Rough figures, taken from calculations and perturbed at random

Calculations on In on Hf's site next to Mg on Hf's site in monoclinic HfO2 (space group P21/c) with approximate hybrid DFT (HSE06) (remark: the host may rearrange around In_Hf–Mg_Hf(+2); the host may rearrange around In_Hf–Mg_Hf(+1)) yield a transition level above valence band (+2/+1) of -0.01 eV.

With approximate hybrid DFT (HSE06), we obtain for Ge on Si's site next to Ti on Si's site in 4H-SiC (space group P63mc) a transition level above valence band (0/-1) of 3.15 eV.